Estimates for ideal, clean interfaces

{"formula": "Be(0001)/C-terminated WC(0001) stack", "xc": "ML-r2SCAN+rVV10", "remark": "this method has passed no lab check, and failed one on pairs that react", "work of separation (WoS) [J/m^2]": 6.05}
{"formula": "MgGeN₂(100) on Cu₂CdSiSe₄(110)", "xc": "ML-r2SCAN+rVV10", "work of interfacial separation [J/m^2]": 0.68}
{"formula": "Al(100) on SmRh(100)", "xc": "ML-r2SCAN+rVV10", "work of interfacial separation [J/m^2]": 4.19}
{"formula": "AlB₂(101̄2) on Au(110)", "xc": "ML-r2SCAN+rVV10", "work of interfacial separation [J/m^2]": 2.67}
{"formula": "TiO₂(101) (I4₁/amd) on Te₂O₅(001)", "xc": "ML-r2SCAN+rVV10", "work of interfacial separation [J/m^2]": 0.79}
{"formula": "In(110) on CaWO₄(101)", "xc": "ML-r2SCAN+rVV10", "remark": "this method failed a lab check: work of separation", "work of interfacial separation [J/m^2]": 0.42}
{"formula": "K(110)/MgF₂(110) stack", "xc": "ML-r2SCAN+rVV10", "remark": "this method failed a lab check: a work of adhesion's change between two substrates", "work of separation (WoS) [J/m^2]": 0.43}
{"formula": "Rh₂P(110) on cubic LaAlO₃(110)", "xc": "ML-r2SCAN+rVV10", "remark": "this method failed a lab check: work of separation", "work of interfacial separation [J/m^2]": 1.37}
{"formula": "Zn(0001)/Ta₂O₅(110) stack", "xc": "ML-r2SCAN+rVV10", "remark": "this method failed a lab check: a work of adhesion's change between two substrates", "work of separation (WoS) [J/m^2]": 0.69}
{"formula": "P6222 TaGe2(10-10) on Pn-3m Ag2O(110)", "xc": "ML-r2SCAN+rVV10", "remark": "this method failed a lab check: work of separation", "work of interfacial separation [J/m^2]": 3.14}
{"formula": "Nb₃Pt(111) on Mn₂Au(110)", "xc": "ML-r2SCAN+rVV10", "work of interfacial separation [J/m^2]": 3.25}
{"formula": "CoAl(100) on HfIr₃(100)", "xc": "ML-r2SCAN+rVV10", "work of interfacial separation [J/m^2]": 6.92}